1. VPt deposited on Ga2AsP(001): ML-r2SCAN γ_int 0.8 J m⁻²
2. CoSi deposited on BAs(001): ML-r2SCAN γ_int 1.8 J m⁻²
3. BaSi6 deposited on CdS(0001): ML-r2SCAN γ_int -1.5 J m⁻²
4. SnP3 on BeTe(001): ML-r2SCAN γ_int 0.6 J m⁻²
5. Ti3Sb deposited on Si(110): ML-r2SCAN γ_int 0.0 J m⁻²
6. ErZn12 deposited on Si(110), with In segregated at the interface: ML-r2SCAN γ_int 1.0 J m⁻²
7. TiIr deposited on ZnTe(001): ML-r2SCAN γ_int 0.9 J m⁻²
8. SrSi deposited on GaN(10-10): ML-r2SCAN γ_int 0.8 J m⁻²
9. ScNi2Ga deposited on Si(111): ML-r2SCAN γ_int -0.3 J m⁻²
10. C49-TiSi2 deposited on GaSb(001): ML-r2SCAN γ_int 1.1 J m⁻²
11. Ti2AlC deposited on diamond(110): ML-r2SCAN γ_int 1.4 J m⁻²
12. Ti2Pd3 deposited on GaN(000-1): ML-r2SCAN γ_int 0.7 J m⁻²
13. LaZn deposited on AlGaN2(10-10): ML-r2SCAN γ_int -0.2 J m⁻²
14. ZrNi3 deposited on AlGaAs2(001): ML-r2SCAN γ_int 0.8 J m⁻²
15. Er2Pt deposited on Ge(111): ML-r2SCAN γ_int -0.5 J m⁻²
16. PtTe deposited on 3C-SiC(001): ML-r2SCAN γ_int 1.0 J m⁻²
17. Ta3B4 deposited on AlGaN2(0001): ML-r2SCAN γ_int 1.1 J m⁻²
18. TaB on GaP(110): ML-r2SCAN γ_int 1.7 J m⁻²
19. MgIn deposited on Si(110), with Se segregated at the interface: ML-r2SCAN γ_int 0.4 J m⁻²
20. Sc5Sn3 on InAs(110): ML-r2SCAN γ_int -0.9 J m⁻²
21. NbB2 on AlGaN2(000-1): ML-r2SCAN γ_int 0.1 J m⁻²
22. Nb3Ga2 deposited on O-terminated diamond(001): ML-r2SCAN γ_int -3.1 J m⁻²
23. VNi2Ga deposited on AlGaAs2(001): ML-r2SCAN γ_int 0.8 J m⁻²
24. NbPtSi deposited on Cd2SeTe(001): ML-r2SCAN γ_int 1.2 J m⁻²